Machine-learning estimates, not calculations

Within ML-r²SCAN+rVV10, B2 PrHg(110) on a hexagonal NbSi2(10-10) substrate is found to have a work of separation of 2.54 J/m². Within ML-r²SCAN+rVV10, rutile-type RuO2(101) on an orthorhombic MgB4(001) substrate (remark: this method failed a lab check: work of separation) is found to have a work of separation of 3.8 J/m². Within ML-r²SCAN+rVV10, γ-Ni(111) on a tetragonal BaTiO3(100) substrate (remark: this method failed a lab check: work of separation) is found to have a work of separation of 1.56 J/m². Within ML-r²SCAN+rVV10, cubic ScAs(100) on a tetragonal TiH2(101) substrate is found to have a work of separation of 1.36 J/m². Within ML-r²SCAN+rVV10, cubic HoTl(111) on a cubic TbHg(100) substrate is found to have a work of separation of 2.6 J/m². Within ML-r²SCAN+rVV10, tetragonal Hf3Te2(001) on a cubic BeSe(100) substrate (remark: this method failed a lab check: work of separation) is found to have a work of separation of 0.45 J/m². Within ML-r²SCAN+rVV10, Fm-3m Rh2P(110) on P63/mmc Os(0001) is found to have a work of separation of 4.18 J/m². tetragonal Zr3Si(100) on a rutile-type IrO2(101) substrate was studied in ML-r²SCAN+rVV10, where its work of separation equals 5.6 J/m². Cd(0001) on top of CaF2(111) was studied in ML-r²SCAN+rVV10 (remark: this method failed a lab check: a work of adhesion's change between two substrates), where its work of separation equals 0.33 J/m². Within ML-r²SCAN+rVV10, h-YInO3(10-10) on a tetragonal ThOS(001) substrate is found to have a work of separation of 0.78 J/m². hexagonal La(0001) on a tetragonal CuBSe2(110) substrate was studied in ML-r²SCAN+rVV10 (remark: this method failed a lab check: work of separation), where its work of separation equals 1.71 J/m². Within ML-r²SCAN+rVV10, antifluorite Ir2P(100) on an orthorhombic ScGe(010) substrate is found to have a work of separation of 4.76 J/m². Within ML-r²SCAN+rVV10, P21/m Nb2Se3(10-1) on I4/mcm W5Si3(100) is found to have a work of separation of 1.37 J/m². tetragonal TiH2(112) on a tetragonal CoPt(100) substrate was studied in ML-r²SCAN+rVV10, where its work of separation equals 3.69 J/m². Within ML-r²SCAN+rVV10, P4/mmm MnPd(110) on Fd-3m HfW2(110) is found to have a work of separation of 4.04 J/m². hexagonal PdTe(10-10) on an antifluorite Na2Te(110) substrate was studied in ML-r²SCAN+rVV10 (remark: this method failed a lab check: work of separation), where its work of separation equals 0.37 J/m². P63/mmc V2AlC(0001) on Fm-3m GeTe(111) was studied in ML-r²SCAN+rVV10 (remark: this method failed a lab check: work of separation), where its work of separation equals 2.99 J/m². Within ML-r²SCAN+rVV10, cubic ZrIr3(111) on a hexagonal BaAgSb(0001) substrate (remark: this method failed a lab check: work of separation) is found to have a work of separation of 0.91 J/m². cubic LaRh2(110) on an orthorhombic La3TaO7(001) substrate was studied in ML-r²SCAN+rVV10 (remark: this method failed a lab check: work of separation), where its work of separation equals 1.73 J/m². Within ML-r²SCAN+rVV10, marcasite-type NiSb2(010) on a hexagonal AuSn(0001) substrate is found to have a work of separation of 1.56 J/m². Within ML-r²SCAN+rVV10, Pm-3m TmMg(110) on Pnma HfSi(110) is found to have a work of separation of 2.65 J/m². Within ML-r²SCAN+rVV10, Re(0001) on top of Nb2C(01−12) (remark: this method has passed no lab check, and failed one on pairs that react) is found to have a work of separation of 4.08 J/m². Within ML-r²SCAN+rVV10, Fe2P-type Pd2Si(10-10) on a tetragonal Ti5Si4(101) substrate is found to have a work of separation of 3.74 J/m². Within ML-r²SCAN+rVV10, tetragonal Zr3Te(100) on an orthorhombic CaNb2O4(100) substrate (remark: this method failed a lab check: work of separation) is found to have a work of separation of 1.89 J/m².